Properties predicted by machine learning for known or invented materials

Formula, Space group, Method, Vibrational free energy (1000 K) [meV/atom]
BaSrAu2Sb2, P4332, ML-DFT-r2SCAN, -563
NiGa2S4, I-4, ML-DFT-r2SCAN, -325
GaSi4As, No. 186, ML-r²SCAN+rVV10, -268
HfFeIrGa, No. 216, ML-DFT-r2SCAN, -382
Eu8C3Br10N6, No. 4, ML-DFT-r2SCAN, -399
As2O2(CN2), No. 164, ML-DFT-r2SCAN, -214
GeB4O7, No. 63, ML-r²SCAN+U, -52
WCu3As4, No. 12, ML-DFT-r2SCAN, -408
YTaAgIF14, No. 160, ML-r²SCAN+rVV10, -330
Ba3Ir2H12, No. 164, ML-DFT-r2SCAN, -80
Hf(SeO3)2, No. 12, ML-DFT-r2SCAN, -248
AcSnSe3, No. 14, ML-r²SCAN+rVV10, -504
La4ZrW2O14, No. 25, ML-DFT-r2SCAN, -248
Na4AlNH4, No. 123, ML-r²SCAN+rVV10, -165
Ge3SbSe2, No. 71, ML-DFT-r2SCAN, -489
Ca2HfO4, No. 65, ML-DFT-r2SCAN, -227